1. amorphous MgTiLaO$_{x}$ (Mg:Ti:La = 55:26:19): ML-r2SCAN with HSE06's shift (remark: a learned potential made the glass; this method failed a lab check) estimated Tauc gap 4.62 eV
2. amorphous ZrBaO$_{x}$ (Zr:Ba = 67:33): ML-r2SCAN with HSE06's shift (remark: a learned potential made the glass; this method failed a lab check) estimated Tauc gap 5.23 eV
3. amorphous NbBaZrSiO$_{x}$ (Nb:Ba:Zr:Si = 53:30:10:7): ML-r2SCAN with HSE06's shift (remark: a learned potential made the glass; this method failed a lab check) estimated Tauc gap 4.60 eV
4. amorphous HfSiMgO$_{x}$ (Hf:Si:Mg = 70:25:5): ML-r2SCAN with HSE06's shift (remark: a learned potential made the glass; this method failed a lab check) estimated Tauc gap 5.72 eV
5. amorphous Ge–Se–S (48 at.% Ge, 34 at.% Se and 18 at.% S): ML-r2SCAN with HSE06's shift (remark: a learned potential made the glass; this method failed a lab check) estimated Tauc gap 0.96 eV
6. amorphous Ge–Te–Se (22 at.% Ge, 42 at.% Te and 36 at.% Se): ML-r2SCAN with HSE06's shift (remark: a learned potential made the glass; this method failed a lab check) estimated Tauc gap 0.97 eV
7. amorphous Co63B32Al5 oxynitride with 19% N: ML-r2SCAN with HSE06's shift (remark: a learned potential made the glass; this method failed a lab check) estimated Tauc gap 3.87 eV
8. amorphous Si–Se–S (17 at.% Si, 26 at.% Se and 57 at.% S): ML-r2SCAN with HSE06's shift (remark: a learned potential made the glass; this method failed a lab check) estimated Tauc gap 2.10 eV
9. amorphous TiTaO$_{x}$ (Ti:Ta = 69:31): ML-r2SCAN with HSE06's shift (remark: a learned potential made the glass; this method failed a lab check) estimated Tauc gap 4.13 eV
10. amorphous SiScHfO$_{x}$ (Si:Sc:Hf = 60:36:4): ML-r2SCAN with HSE06's shift (remark: a learned potential made the glass; this method failed a lab check) estimated Tauc gap 6.07 eV
11. amorphous LaAg (atomic ratio La:Ag = 75:25): ML-r2SCAN with HSE06's shift (remark: a learned potential made the glass; this method failed a lab check) estimated Tauc gap 2.20 eV
12. amorphous Si-Ti-Al-O-N (cation ratio Si:Ti:Al = 56:38:6, N/(N+O) = 0.43): ML-r2SCAN with HSE06's shift (remark: a learned potential made the glass; this method failed a lab check) estimated Tauc gap 3.43 eV